Surrogate-model predictions

Formula; Space group; System; Functional; Remark; Result
A-type La2O3; -; one Cd atom in place of a host La atom paired with Sc substituting for La at nearest-neighbour distance; surrogate HSE06; shallow levels aren't counted; transition level for -1/-3 relative to the VBM 4.99 eV
SiC; F-43m; +1 state of vacancy-assisted In on C sites (with V_C), 3C; ML-estimated HSE06; -; migration energy 7.39 eV
β-Si3N4; -; K interstitial beside a missing N atom; surrogate HSE06; -; binding energy at E_F = the conduction band's bottom 1.9 eV
wurtzite GaN; -; Be interstitial beside Y in place of one Ga atom; ML-estimated HSE06; -; neutral binding energy 0.37 eV
β-Ga2O3; -; Cd at a Ga site paired with Cd at a Ga site; ML-HSE06; -; binding energy associated with Cd_Ga(0) + Cd_Ga(+1) → Cd_Ga–Cd_Ga(+1) 0.49 eV
α-Al2O3; R-3c; Mn_i defect and a single Y atom replacing Al side by side; surrogate HSE06; -; binding energy of the pair in charge state +4 0.22 eV
NiSi2; Fm-3m; P on the Ni site paired with a Ni vacancy, fluorite-type; ML-predicted r2SCAN; -; long-range migration barrier 2.7 eV
HfO2; Pca21; complex of carbon replacing a hafnium atom and fluorine on the oxygen site; ML-predicted HSE06; -; binding energy of the complex formed via C_Hf(-2) + F_O(+1) → C_Hf–F_O(-1) 1.12 eV
diamond (C); -; one F atom in place of a host C atom directly beside the H_i defect; surrogate HSE06; -; binding energy (positive if they attract) (F_C(-1) + H_i(-1) → F_C–H_i(-2)) 3.19 eV
2H-WS2; P63/mmc; La_W substitution beside substitutional C on the S sublattice; estimated HSE06; -; binding energy for C_S(0) + La_W(+1) → C_S–La_W(+1) 1.37 eV
diamond cubic Si; Fd-3m; substitutional Au on the Si site paired with interstitial N at nearest-neighbour distance; ML-HSE06; shallow levels aren't counted; ε(0/-1) referenced to the valence band edge 0.73 eV
alpha-SnO; -; Ga_Sn-W_Sn pair; ML-predicted HSE06; -; binding energy associated with Ga_Sn(-1) + W_Sn(+2) → Ga_Sn–W_Sn(+1) 0.54 eV